According to ML-r2SCAN, amorphous SiO2/HfO2 with an oxide layer of 75% Be and 25% Tb (remark: a learned potential made the glass; this method failed a lab check; the HfO2 is largely crystalline) has a threshold voltage shift of -0.086 V.
According to ML-r2SCAN, amorphous SiO2/HfO2 with a mixed-oxide dipole layer (75% Nb, 25% Tc) (remark: a learned potential made the glass; this method failed a lab check; the HfO2 is largely crystalline) has a threshold voltage shift of -0.294 V.
According to ML-r2SCAN, amorphous SiO2/HfO2 with a mixed-oxide dipole layer (50% Al, 50% Zr) (remark: a learned potential made the glass; this method failed a lab check; the HfO2 is largely crystalline) has a threshold voltage shift of 0.038 V.
At the ML-r2SCAN level, amorphous SiO2/HfO2 with an oxide layer of 75% La and 25% Be (remark: a learned potential made the glass; this method failed a lab check; the HfO2 is largely crystalline) shows a threshold voltage shift of -0.515 V.
At the ML-r2SCAN level, a-SiO2/a-HfO2 (Sr oxide layer) (remark: a learned potential made the glass; this method failed a lab check; the HfO2 is largely crystalline) shows a threshold voltage shift of -1.148 V.
According to ML-r2SCAN, amorphous SiO2/HfO2 with an oxide layer of 75% Ta and 25% Tl (remark: a learned potential made the glass; this method failed a lab check; the HfO2 is largely crystalline) has a threshold voltage shift of -0.452 V.
According to ML-r2SCAN, amorphous SiO2/HfO2 with a mixed-oxide dipole layer (75% Yb, 25% Zr) (remark: a learned potential made the glass; this method failed a lab check; the HfO2 is largely crystalline) has a threshold voltage shift of -0.199 V.
According to ML-r2SCAN, an amorphous SiO2/HfO2 gate stack with 10.9×10¹⁴ cations/cm² in its ScO_x dipole layer (remark: a learned potential made the glass; this method failed a lab check; the HfO2 is largely crystalline) has a threshold voltage shift of -0.118 V.
According to ML-r2SCAN, amorphous SiO2/HfO2 with a mixed-oxide dipole layer (75% U, 25% La) (remark: a learned potential made the glass; this method failed a lab check; the HfO2 is largely crystalline) has a threshold voltage shift of -0.266 V.
According to ML-r2SCAN, amorphous SiO2/HfO2 with a mixed-oxide dipole layer (75% C, 25% Ba) (remark: a learned potential made the glass; this method failed a lab check; the HfO2 is largely crystalline) has a threshold voltage shift of -0.971 V.
According to ML-r2SCAN, (Pa,Ti)Ox-inserted amorphous SiO2/HfO2 at a cation dose of 3.6×10¹⁴ cm⁻² (50% Pa, 50% Ti) (remark: a learned potential made the glass; this method failed a lab check; the HfO2 is largely crystalline) has a threshold voltage shift of -0.150 V.
According to ML-r2SCAN, amorphous SiO2/HfO2 with a mixed-oxide dipole layer (50% Ho, 50% In) (remark: a learned potential made the glass; this method failed a lab check; the HfO2 is largely crystalline) has a threshold voltage shift of -0.225 V.